These calculated values have been blurred a little, so none is exact.

We consider single-layer α-In2Se3 (octahedral In down) supported on Pb (110), for which the approximate r2SCAN+rVV10 W_ad (unrelaxed) is 0.65 J/m^2.
Modelling S_C-P_C in diamond (C) with approximate HSE06, one finds that the metastable (0/-1) thermodynamic transition level below the conduction band edge is about 1.88 eV.
The approximate HSE06 + SOC value of the change in electron Schottky barrier height for Se replacing Ge in layer 3 at an amorphous Ti0.62(Si,Ge)0.38 contact to Si0.5Ge0.5 (sample 3, site 3, nearest neighbours: 1 Ti, 1 Ge, 2 Si) is about -0.61 eV.
Within approximate r2SCAN, the energy of segregation from the silicon interior to the interface for the F interstitial at the interface between Ge and the Si(110) substrate (1.59×10¹⁴ per cm²) comes to 0.00 eV.
Turning to substitutional Be on Ge or Si sites at the Si0.5Ge0.5/Si(001) interface (1.69×10¹⁴ per cm²) (remark: the alloy is an ordered stand-in), the approximate HSE06 energy of segregation from the silicon interior to the interface amounts to -0.57 eV.
The approximate HSE06 (-1/-3) thermodynamic transition level above the valence band edge for O_i-H_i in ordered Hf0.5Zr0.5O2 (#7, an ordered alloy) is about 4.29 eV.
Note on As_i migration in zircon-type HfSiO4 (#141, 1- charge state): migration energy barrier along the [0 0 1] direction with approximate r2SCAN is 0.96 eV.
Question: For NbP (001) deposited on Ba2ZnN2 (001) (remark: this method failed a lab check: a barrier's change between two metals on one substrate), what is the Φ_Bn in approximate r2SCAN+rVV10 with HSE06 band edges? Answer: -0.16 eV.
If you need the segregation energy relative to the bulk for a substitutional antimony dopant at the a-Ti0.50(Si,Ge)0.50-on-Si0.5Ge0.5 contact (wide sample 1, atomic layer 2, Si site 1, neighbouring atoms: 3 Ge and 1 Si), approximate HSE06 + SOC gives about -0.80 eV.
Approximate r2SCAN+rVV10 with HSE06 band edges | the 2D heterostructure SnSe2/BiTeCl (remark: this method failed a lab check: barrier for holes) | valence band offset of BiTeCl with respect to SnSe2 | -0.47 eV
Approximate LDA (VASP, on a learned potential's structure, mesh ang: 32) puts the GB segregation energy E_seg per defect for a Σ19(331) CSL boundary in Ir with P solute in interstitial void 1 at about -2.2 eV.
For reference, the approximate r2SCAN+rVV10 work per unit area to separate the interface into two free surfaces for Pm-3m TiIr3(111) on Pn-3m SiC2N4(111) (remark: this method failed a lab check: work of separation) is 1.1 J/m^2.
[approximate r2SCAN with HSE06 band edges] The Φ_Bp for amorphous HfSiO4 with a PbPt overlayer (remark: a learned potential made the glass; doubtful) is about 4.66 eV.
Modelling C_i-Mg_Si in 4H-SiC (remark: Mg_Si–C_i(+2) can rearrange into a lower defect; Mg_Si–C_i can rearrange into a lower defect) with approximate HSE06, one finds that the (+2/+1) thermodynamic transition level below the conduction band edge is 1.85 eV.
For reference, the approximate HSE06 migration energy barrier along the [1 0 0] direction for Mo_i migration in polar orthorhombic HfO2 (#29, 2+ charge state) (remark: If the spin changes on the way, to 2 unpaired electrons, the barrier in r2SCAN could be as low as 2.79 eV; If the spin changes on the way, to 2 unpaired electrons, the barrier in HSE06 could be as low as 2.98 eV) is 3.2 eV.
